Estimates from a network trained on simulations for materials that may not exist (not simulated directly).

Formula & Space group & Method & m$_{h}$ [mₑ] \\
\hline
FeMn3(P2O7)2 & P21/c & ML-r2SCAN+U & 21.5 \\